Approximate values from a learned model for known or invented materials (not first-principles results)

Calculations on Ni on In's site in Be4In2Si2SO10 in I4mm with ML-r2SCAN with HSE06 band edges (remark: further charges may be stable) yield a transition level below conduction band (0/-1) of 2.78 eV. With ML-r2SCAN with HSE06 band edges, we obtain for a Si dopant on an As site in Ti2Ir2BiAs in Pm (remark: further charges may be stable) a transition level below conduction band (0/-1) of 1.25 eV. Calculations on a Br dopant on a S site in BaPd2S4 in P2_1/m with ML-DD-RSH-CAM (remark: further charges may be stable) yield a transition level below conduction band (0/-1) of 0.53 eV. With ML-HSE, we obtain for a P dopant on a S site in Na2Cu4S3 in C2/m (remark: further charges may be stable) a transition level below conduction band (0/-1) of 0.69 eV.